Surrogate-model predictions

Task: estimate the ML-predicted HSE06 result for an Ag atom occupying a Hf site paired with a Ti_Hf substitution in monoclinic HfO2.
Answer: binding energy of the pair in charge state -3 0.42 eV

Q: What does estimated HSE06 give for one Ni atom in an interstitial position and interstitial Ni side by side in diamond cubic Si?
A: The binding energy for Ni_i(0) + Ni_i(0) → Ni_i–Ni_i(0) is 0.12 eV.

Task: estimate the surrogate HSE06 result for a single Ba atom replacing Ga adjacent to the Ta-on-Ga substitution in wurtzite GaN (P63mc).
Answer: binding energy (positive if they attract) (Fermi level at the valence band's top) -0.1 eV

Q: What does ML-predicted HSE06 give for lithium substituting for silicon paired with substitutional magnesium on the silicon sublattice in α-quartz SiO2?
A: The association energy for Li_Si(-3) + Mg_Si(-2) → Li_Si–Mg_Si(-5) is -3.21 eV.

Task: estimate the ML-predicted HSE06 result for the Si_Zr-N_i pair in monoclinic ZrO2 (P21/c).
Answer: charge-conserving binding energy for Si_Zr(-1) + N_i(-2) → Si_Zr–N_i(-3) 0.64 eV

Q: What does ML-estimated HSE06 give for the Be_Si-Li_i complex in 4H-SiC?
A: The binding energy (positive if they attract) (Be_Si(-1) + Li_i(+1) → Be_Si–Li_i(0)) is 1.46 eV.

Q: What does ML-HSE06 give for the Si-on-Al substitution and Fe occupying one Al site side by side in wurtzite AlN?
A: The charge-neutral pair binding energy is 2.9 eV.